Estimates, from a fitted model

# ML-estimated Poissons ratio; ML-estimated rigidity modulus [gigapascals]; ML-estimated highest optical mode frequency [cm⁻¹]; ML-estimated formation enthalpy [eV/at.]; ML-estimated Debye temperature [K]
NbPdV [Im-3m] is 0.35, 65, 290, -0.18, 330
Pd0.96Cu0.04 intermetallic is 0.38, 47.3, 220, -0.02, 280
AgCo3Br7 is 0.31, 7.8, 270, -0.67, 140
lanthanum germanide (La3Ge2) is 0.27, 27.4, 170, -0.85, 220
lanthanum iron oxide (La3Fe5O12) is 0.31, 59, 730, -2.56, 460
gold carbide (Au4C) is 0.40, 28.1, 490, 0.46, 150
NdVMg4 intermetallic is 0.27, 26.3, 280, -0.05, 280
Sm2C2O7 is 0.30, 46.5, 1500, -2.78, 420
Hf3SiC2 is 0.21, 134, 650, -0.99, 460
titanium dicarbide (TiC2) is 0.24, 134, 990, -0.37, 860
Rb3TiTe3 is 0.28, 6.6, 250, -1.13, 120
sodium digermanate (Na2Ge2O5) is 0.27, 29.8, 920, -2.05, 410
tetragonal ScFe10V2 intermetallic [I4/mmm] is 0.27, 74, 340, -0.11, 440
La6Nd2Co15Si14B3 is 0.24, 77, 530, -0.66, 430
Zr5B9H18Br is 0.26, 43.0, 2100, -0.43, 520
Sc4SbS2 is 0.27, 45.9, 350, -1.60, 350
AsAu2 is 0.40, 23.0, 180, 0.06, 170
ReAg2 intermetallic is 0.32, 61, 200, 0.34, 280
Ti2CSe is 0.20, 108, 590, -1.21, 620
PbAu5 intermetallic is 0.41, 20.8, 140, 0.00, 140
potassium tungsten oxide (K3W2O10) is 0.30, 13.5, 1000, -1.80, 230
Zr2Ta8C9O is 0.23, 183, 750, -0.94, 540
vanadium titanium oxide (V4TiO12) is 0.27, 31.7, 1000, -2.48, 420
HfIn intermetallic is 0.26, 59, 170, -0.30, 260
TaZrV intermetallic is 0.37, 32.8, 270, -0.06, 210
PrTa2 is 0.35, 29.5, 200, 0.05, 160
Zr2H3C3N2 is 0.27, 39.4, 2900, -0.67, 450
gadolinium gallium oxide (Gd1.9Ga6.1O12) is 0.31, 67, 770, -2.63, 460
europium niobium oxide (Eu3NbO7) is 0.28, 69, 790, -3.36, 390
gold oxide (Au8O) is 0.42, 24.2, 260, 0.03, 140
CrCoPt is 0.27, 105, 250, -0.14, 380
neodymium strontium aluminum selenide (Nd2SrAl2Se7) is 0.27, 25.8, 360, -1.77, 240